Values estimated by a neural network for possibly hypothetical materials (not calculations)

[an ML model of the study of a defect (r2SCAN+rVV10, against HSE06's band edges)] In2AlAs3 in Cmc21, interstitial H (remark: further charges may be stable): mid-gap defect formation energy in the most favourable chemical-potential limit = 1.86 eV
[ML-r2SCAN+rVV10 with HSE06 band edges] CdSe in F-43m, Si_Se center, Δμ at the growth limit of lowest defect ΔHf (remark: further charges may be stable): defect formation energy E^f for a mid-gap Fermi level = 2.70 eV